{"formula": "TiAl(101)/N-terminated Ta₂N(0001) (ε-Fe2N type) stack", "xc": "ML-r2SCAN+rVV10", "remark": "this method failed a lab check", "work of separation [J/m²]": 4.03}
{"formula": "K(110)/Pt₂Si(101) (ThH2 type) stack", "xc": "ML-r2SCAN+rVV10", "remark": "this method failed a lab check", "work of separation [J/m²]": 1.45}